Q: What does ML-r2SCAN give for a-SiO₂/a-HfO₂ (oxide layer: 75% Ga + 25% Nb) (remark: a learned potential made the glass; this method failed a lab check; the HfO2 is largely crystalline)?
A: The threshold shift is 0.091 V.

Task: estimate the ML-r2SCAN result for hexagonal Nd₂Zn₂Ga₂₀Sn₁₁ (space group P6̄m2, No. 187).
Answer: shear modulus 20.6 GPa

Task: estimate the ML-r²SCAN with HSE06 band edges result for LaB₆ on an AlP (001) substrate (remark: this method failed a lab check).
Answer: electron barrier 0.61 eV

Task: estimate the ML-r²SCAN with HSE06 band edges result for Ni on As's site in Hf2RhIrAs2 (space group Pm) (remark: further charges may be stable).
Answer: transition level above valence band (0/-1) 0.16 eV

Q: What does ML-PBEsol give for monoclinic Hf₆Zr₁₀Ti₄N₁₅ (space group C2/m, No. 12)?
A: The estimated band gap is 0.00 eV.

Q: What does ML-DD-RSH-CAM give for S on P's site in Au3SnP7 (space group P21/m) (remark: further charges may be stable)?
A: The transition level above valence band (+1/0) is 0.40 eV.

Task: estimate the ML-HSE06 on a learned potential's paths result for Te vacancy migration in rhombohedral YSb₃Te₆ (space group R3̄m, No. 166) (ion charge: -2, path: the easiest).
Answer: migration barrier 1.27 eV

Q: What does ML-r²SCAN+rVV10 give for tetragonal SrSi₆GeAs₆ (space group P4/n, No. 85)?
A: The bulk modulus is 50.3 GPa.